formula & symmetry & system & method & remark & result \\
\hline
Ga$_{10}$Te$_{52}$S$_{38}$ glass & - & - & ML-r2SCAN with HSE06's shift & a learned potential made the glass; this method failed a lab check & estimated optical band gap (Tauc) 0.64 eV \\
AuRbCsSb & P-1, triclinic & - & ML-DFT-r2SCAN & - & direction-averaged phonon thermal conductivity of the isotopically pure crystal at room temperature from the Boltzmann transport equation with r2SCAN 0.38 W m-1 K-1 \\
VLiO$_2$ & R3m, rhombohedral & substitutional Cl impurity at the O site (Cl$_{O}$), growth conditions giving the lowest defect formation energy & ML-r2SCAN with HSE06 band edges & further charges may be stable & formation energy for E$_F$ in the middle of the band gap 2.59 eV \\
(110) Ca$_2$LaO$_6$As surface & Cmc2$_1$, orthorhombic & from the bulk band edges & ML-DFT-r2SCAN & - & VBM depth below vacuum 5.47 eV \\
K4MgCd3B4Se12 & Fdd2 & - & ML-r2SCAN+rVV10 & - & hole effective mass m$_h$* 2.68 m_0 \\
WLiNa$_3$O$_5$ & P-1, triclinic & - & ML-DFT-r2SCAN & - & hole effective mass m$_h$* 9.3 m_0 \\
Ga$_4$HgAs$_4$Se & R3m, rhombohedral & substitutional C impurity at the As site (C$_{As}$) & ML-r2SCAN+rVV10 with HSE06 band edges & further charges may be stable & charge-state transition level (0/−) referenced to the VBM 0.00 eV \\
IrTaSi & Pnma, orthorhombic & - & ML-DFT-r2SCAN & - & estimated band gap E$_g$ 0.00 eV \\
PtZrV & P4mm, tetragonal & V and Pt on each other's sites, charge: 0 & ML-DFT-r2SCAN & - & close anti-site pair energy 1.01 eV \\
Te$_3$H$_6$PdO$_4$F$_2$ & P2$_1$/m, monoclinic & - & ML-r2SCAN+rVV10 & - & estimated band gap E$_g$ 2.06 eV \\
YbB$_{12}$ (ytterbium dodecaboride) & Fm-3m, cubic & neutral B vacancy (V$_{B}$), B-rich & ML-DFT-r2SCAN & - & defect formation enthalpy ΔH$_f$ 3.50 eV \\
72SiO$_2$·22.2GeO$_2$·5.8P$_2$O$_5$ glass & - & - & ML-DFT-r2SCAN & a learned potential made the glass & static dielectric constant 4.28 \\
amorphous Sn66Sr23In11 oxide & - & - & ML-r2SCAN with HSE06's shift & a learned potential made the glass; this method failed a lab check & estimated optical band gap (Tauc) 2.65 eV \\
KSb$_{0.5}$Nb$_{0.5}$O$_3$/Bi$_{0.5}$La$_{0.5}$InO$_3$ interface, pseudomorphic on SrZr$_{0.5}$Hf$_{0.5}$O$_3$(001) & - & - & an ML model of a dielectric-dependent hybrid with spin–orbit coupling & this method failed a lab check & conduction band offset of La$_{0.5}$Bi$_{0.5}$InO$_3$ with respect to KNb$_{0.5}$Sb$_{0.5}$O$_3$ 0.85 eV \\
WIr3 on SiGe(110) & - & - & ML-r2SCAN with HSE06 band edges & this method failed a lab check & barrier height Φ$_{Bn}$ 0.72 eV \\
SrZr$_4$As$_6$O$_{24}$ & R-3, rhombohedral & substitutional Si impurity at the As site (Si$_{As}$) & ML-DFT-HSE06 & further charges may be stable & charge-state transition level (0/−) referenced to the VBM 1.12 eV \\
rhombohedral RbLaSe$_2$(0001) on top of cubic AlP(111)A, coincidence cell 3 & - & - & ML-r2SCAN+rVV10 with HSE06 band edges & - & valence band offset of RbLaSe$_2$ with respect to AlP 1.84 eV \\
ZnAgYP$_2$ & P2/m, monoclinic & - & ML-DFT-r2SCAN & - & K$_0$ 88 GPa \\
orthorhombic Ru$_2$Si(100) contact to tetragonal ZnSnP$_2$(110) & - & - & ML-r2SCAN+rVV10 with HSE06 band edges & this method failed a lab check & barrier height Φ$_{Bn}$ 0.92 eV \\
85.2Nb$_2$O$_5$·14.8GeO$_2$ glass & - & - & ML-r2SCAN+rVV10 & a learned potential made the glass & energy of formation from the elements -2.75 eV/atom \\
VCr$_2$BO$_6$ & P-1, triclinic & - & ML-DFT-HSE06 & - & high-frequency dielectric constant 4.64 \\
NbAgNaRbS$_4$ & Fdd2, orthorhombic & - & ML-r2SCAN+rVV10 & - & effective mass of electrons 2.67 m_0 \\
CuZn(110) bonded to Y-terminated YB$_2$(0001) (aluminium diboride structure) & - & - & ML-r2SCAN+rVV10 & this method failed a lab check & ideal work of separation (W$_{sep}$) 2.92 J m⁻² \\
Ga$_{0.0625}$Al$_{0.9375}$As/ZnSe$_{0.3125}$S$_{0.6875}$ interface, pseudomorphic on Al$_{0.6875}$Ga$_{0.3125}$P(001) & - & - & ML-HSE06 with spin–orbit coupling & this method failed a lab check & valence band offset of Al$_{0.9375}$Ga$_{0.0625}$As with respect to ZnS$_{0.6875}$Se$_{0.3125}$ 1.03 eV \\
Y$_2$O$_3$ (yttria) & P-3m1, trigonal & (0001)-oriented surface, from the bulk band edges & ML-DFT-r2SCAN & - & VBM depth below vacuum 6.48 eV \\
amorphous Ga66Si19Ge15 oxide & - & - & ML-r2SCAN with HSE06's shift & a learned potential made the glass; this method failed a lab check & estimated optical band gap (Tauc) 3.91 eV \\
YErSeO$_6$ & P312, trigonal & Er and Se on each other's sites, charge: 0 & ML-DFT-r2SCAN & - & close anti-site pair energy 3.38 eV \\
ZrHf$_3$Sr$_4$O$_{12}$ & P-1, triclinic & Hf and Zr on each other's sites, charge: 0 & ML-DFT-r2SCAN & - & close anti-site pair energy 0.01 eV \\
42.6Nb$_2$O$_5$·38.2TiO$_2$·14.7SiO$_2$·4.4La$_2$O$_3$ glass & - & - & ML-r2SCAN with HSE06's shift & a learned potential made the glass; this method failed a lab check & estimated optical band gap (Tauc) 4.19 eV \\
Al host with Y solute at T = 550 K & - & - & ML-DFT-r2SCAN & - & grain-boundary segregation free energy ΔG$_{seg}$ -0.93 eV \\
ULi$_4$O$_5$ & I4/m, tetragonal & Na interstitial defect (Na$_{i}$) & ML-DFT-HSE06 & further charges may be stable & charge-state transition level (+/0) referenced to the VBM 3.03 eV \\
Sn$_2$Pb$_2$RbCs$_3$ & C2, monoclinic & - & ML-DFT-HSE06 & - & estimated band gap E$_g$ 1.12 eV \\